# Surrogate-model predictions for known or invented materials (not simulated directly)

| crystal | symmetry | theory | surface energy per unit area [J/m2] |
|---|---|---|---|
| H₁₀N₄NiO₈Pt₂(110) | P1̄, #2 | ML-r2SCAN+rVV10 | 0.40 |
| CdCs₂I₆Sr(022̄1) | R3, #146 | ML-r2SCAN+rVV10 | 0.23 |